Estimates, from a fitted model

# ML-estimated characteristic Debye temperature [K]; ML-estimated thermal conductivity [W m⁻¹ K⁻¹]
PrOs1.9Fe0.1, 200 6.8
YbZnCo, 220 15.1
Tl2Ni3, 230 14.1
BaCaV, 160 3.17
TaPtGe, 250 5.6
BaSrMg2Zn2Sb4, 240 1.10
Y1.98Sc0.02O3, 490 10.2
K7Co4F15, 370 2.22
Re3Ge6.81Ga0.19, 430 13.1
EuSn3Pd, 190 16.3
InCo, 300 25.4
Sr2Mn2NiAs2O2, 260 2.80
SnCe2Nb, 180 4.95
LaNi2Si3, 460 19.5
TaSe1.34S0.66, 200 7.4
Cu2Fe, 350 83
BaPd2In, 180 26.0
La2SiAg2Ir2Pb4, 180 7.2
AgBi2, 130 14.4
Ce2SbCu2, 210 4.32
MoHfS4, 250 8.1
KSrBi, 170 1.31
PrAgGe, 290 1.90
Mn2TeAs2, 220 5.0
Sr2CoAgSO3, 300 1.79
Ba2MnSb2, 180 1.17
BaFe3B2, 380 6.0
Zn3Ga2Se2, 260 1.95
Sr2Mg3ZnP4, 400 3.86
Ca3Cd3AsP3, 310 2.06
CsGaO2, 290 3.14
SmFeCl5, 220 0.93